# Surrogate-model predictions (not calculations)

- copper(111)/vanadium pentoxide (001) (shcherbinaite type) interface: ML-r2SCAN+rVV10 (remark: this method failed a lab check) work of separation 1.0 J/m²
- thallium(0001)/titanium disilicide (010) (C54 structure) interface: ML-r2SCAN+rVV10 (remark: this method failed a lab check) work of separation 1.2 J/m²
- sodium(110)/lead tungstate (101) (scheelite type) interface: ML-r2SCAN+rVV10 (remark: this method failed a lab check) work of separation 0.6 J/m²
- Sb(0001) on B-ended MgB2(0001) (aluminium diboride structure): ML-r2SCAN+rVV10 (remark: this method failed a lab check) work of separation 1.3 J/m²
- CoAl(110) on LiTaO3(11−20) (lithium niobate structure): ML-r2SCAN+rVV10 (remark: this method failed a lab check) work of separation 1.6 J/m²
- Li(110) on WO3(−101) (monoclinic tungsten trioxide structure): ML-r2SCAN+rVV10 (remark: this method failed a lab check) work of separation 2.6 J/m²
- Cu(001) on TeO2(100) (paratellurite structure): ML-r2SCAN+rVV10 (remark: this method failed a lab check) work of separation 0.7 J/m²
- tantalum(110)/B-terminated aluminum diboride (0001) (aluminium diboride type) interface: ML-r2SCAN+rVV10 (remark: this method failed a lab check) work of separation 5.7 J/m²
- strontium(001)/lanthanum phosphate (010) (monazite type) interface: ML-r2SCAN+rVV10 (remark: this method failed a lab check) work of separation 0.7 J/m²
- CuZn(110) on C(110) (diamond structure): ML-r2SCAN+rVV10 (remark: this method failed a lab check) work of separation 3.3 J/m²
- silver(001)/molybdenum trioxide (100) (molybdite type) interface: ML-r2SCAN+rVV10 (remark: this method failed a lab check) work of separation 0.8 J/m²
- beryllium(0001)/lithium oxide (111) (antifluorite type) interface: ML-r2SCAN+rVV10 (remark: this method failed a lab check) work of separation 0.5 J/m²
- osmium(0001)/Al-terminated lithium aluminate (101) (γ-LiAlO2 type) interface: ML-r2SCAN+rVV10 (remark: this method failed a lab check) work of separation 1.8 J/m²
- barium(110)/molybdenum dioxide (100) (tugarinovite type) interface: ML-r2SCAN+rVV10 (remark: this method failed a lab check) work of separation 2.0 J/m²
- titanium(0001)/indium tantalate (010) (wolframite type) interface: ML-r2SCAN+rVV10 (remark: this method failed a lab check) work of separation 3.7 J/m²
- rhodium(111)/Re-terminated rhenium diboride (0001) (rhenium diboride type) interface: ML-r2SCAN+rVV10 (remark: this method failed a lab check) work of separation 5.7 J/m²
- nickel monoaluminide (110)/Mo-terminated trimolybdenum silicide (110) (A15 type) interface: ML-r2SCAN+rVV10 (remark: this method failed a lab check) work of separation 3.8 J/m²
- TiAl(101) on TaC(001) (rock salt structure): ML-r2SCAN+rVV10 (remark: this method failed a lab check) work of separation 2.8 J/m²
- Ir(001) on Al-ended Nb2AlC(0001) (211 MAX structure): ML-r2SCAN+rVV10 (remark: this method failed a lab check) work of separation 5.6 J/m²
- lanthanum(111)/tungsten dioxide (111) (tugarinovite type) interface: ML-r2SCAN+rVV10 (remark: this method failed a lab check) work of separation 2.6 J/m²
- lithium(110)/zirconia(001) (baddeleyite structure) interface: ML-r2SCAN+rVV10 (remark: this method failed a lab check) work of separation 1.6 J/m²
- palladium(111)/lithium tantalate (10−10) (lithium niobate type) interface: ML-r2SCAN+rVV10 (remark: this method failed a lab check) work of separation 1.1 J/m²
- potassium(110)/diplatinum silicide (101) (ThH2 type) interface: ML-r2SCAN+rVV10 (remark: this method failed a lab check) work of separation 1.4 J/m²
- antimony(0001)/zirconia(110) (polar orthorhombic hafnia structure) interface: ML-r2SCAN+rVV10 (remark: this method failed a lab check) work of separation 0.5 J/m²